Formula	Symmetry	System	Functional	Remark	Result
I-42d AgInS2(110) on I4/mmm Ba2SnO4(001)	-	-	ML-r2SCAN+rVV10	this method failed a lab check	interfacial work of separation 0.7 J/m2
Ca2F11HfRb3	R3m, No. 160	-	ML-hybrid DFT (HSE06)	-	estimated band gap 8.8 eV
K6Se4Zn	P-3, No. 147	(12-31)-oriented surface, from the bulk band edges	ML-r2SCAN+rVV10	-	ionization potential 3.3 eV
ZrPd3/diamond (111) Schottky contact	-	-	ML-r2SCAN with HSE06 band edges	this method failed a lab check	n-type SBH 4.2 eV
Na2Hf(OH)6 homobilayer	-	-	ML-r2SCAN+rVV10	this method failed a lab check	work of adhesion 0.46 J/m2
Nb3Ir/GaP (001) Schottky contact	-	-	ML-DFT (r2SCAN)	-	interfacial energy per unit area (γ_int) 0.7 J/m2
Bi2MgTe4	R3c	-	ML-r2SCAN, quasi-harmonic to first order	-	mean linear thermal expansion coefficient at room temperature from r2SCAN 15 ppm/°C
ScAl7N8	Cm	Zr on Sc's site, in the growth that favours it most	ML-r2SCAN with HSE06 band edges	further charges may be stable	E_form (E_F at midgap) 0.3 eV
Al (111)/1L phosphorene contact	-	-	ML-r2SCAN+rVV10 with HSE06 band edges	this method failed a lab check	n-type SBH 0.4 eV
Nb5S4	I4/m, No. 87	(110)-oriented surface	ML-DFT (r2SCAN)	-	E_vac − E_F 3.6 eV
Al2O3-SiO2-Sc2O3 glass (molar ratio 46.9:46.2:6.9)	-	-	ML-DFT (r2SCAN)	a learned potential made the glass	formation energy E_f -3.1 eV per atom
CaSrZn2	Fm-3m, No. 225	(331)-oriented surface	ML-DFT (r2SCAN)	-	E_vac − E_F 2.8 eV